Machine-learning estimates, not calculations

anatase TiO2, carbon at an oxygen site next to an extra, interstitial copper atom | ML-HSE06 (remark: shallow levels aren't counted) | transition level below conduction band (+3/+2): 0.68 eV
2H-MoS2 (P63/mmc), P_S-Y_Mo pair | ML-HSE06 (remark: shallow levels aren't counted) | ε(-2/-3) measured down from the conduction band edge: 0.31 eV
wurtzite GaN (P63mc), sulfur replacing a nitrogen atom next to tungsten substituting for gallium | ML-predicted HSE06 (remark: shallow levels aren't counted) | transition level below conduction band (+1/0): 0.08 eV
α-Al2O3 (R-3c), O vacancy paired with interstitial Ni | ML-HSE06 (remark: shallow levels aren't counted) | depth of the +4/+3 level below the CBM: 6.26 eV
cuprite Cu2O, one H atom in an interstitial position next to a single Ag atom replacing Cu | ML-predicted HSE06 (remark: shallow levels aren't counted) | ε(+1/0) measured down from the conduction band edge: 1.22 eV
Hf0.5Zr0.5O2 in hafnia's polar orthorhombic form, with Hf and Zr in alternate (001) planes, calcium at a zirconium site paired with a C_i interstitial | ML-predicted HSE06 (remark: shallow levels aren't counted) | ε(-2/-4) measured down from the conduction band edge: 1.52 eV
wurtzite AlN, nearest-neighbor pair of a N_i interstitial and Zn at an Al site | ML-HSE06 (remark: shallow levels aren't counted) | transition level below conduction band (-1/-2): 2.09 eV
h-BN (P63/mmc), one Al atom in place of a host B atom in the first coordination shell of In on the B sublattice | estimated HSE06 (remark: shallow levels aren't counted) | CBM-referenced depth of ε(-1/-2): 0.64 eV
zinc-blende InP, Ag on In's site next to B on In's site | estimated HSE06 (remark: shallow levels aren't counted) | E_C − ε(-1/-2): 0.73 eV
bulk 2H-WS2, F interstitial as a nearest neighbour of a single C atom replacing W | ML-predicted HSE06 (remark: shallow levels aren't counted) | charge transition level (-1/-2) below the conduction band minimum: 0.41 eV
hexagonal La2O3 (P-3m1), As on O's site next to Zn on La's site | surrogate HSE06 (remark: shallow levels aren't counted) | energy of the -2/-4 transition below the conduction band bottom: 0.23 eV
4H-SiC, Ag on Si's site next to B on C's site | surrogate HSE06 (remark: shallow levels aren't counted) | transition level below conduction band (-1/-2): 1.53 eV